# ML estimates for materials that may not exist (not simulated directly)

Q: What does ML-r2SCAN+rVV10 with HSE06 band edges give for monolayer WSe2 on MoSi2(110) (remark: this method failed a lab check)?
A: The ΦBn is 0.58 eV.

Q: What does ML-DFT-HSE06 give for the (100) surface of Ca9SiB14S32 (space group P1) (from the bulk band edges)?
A: The VBM depth below vacuum is 6.24 eV.

Q: What does ML-r2SCAN with HSE06's shift give for amorphous germanium-tellurium-selenium (28 at.% Ge, 49 at.% Te and 23 at.% Se) (remark: a learned potential made the glass; this method failed a lab check)?
A: The estimated band gap energy by the Tauc method is 0.78 eV.

Q: What does ML-DFT-HSE06 give for V7Si15Ni2O47 (space group P-1)?
A: The estimated band-gap energy is 2.18 eV.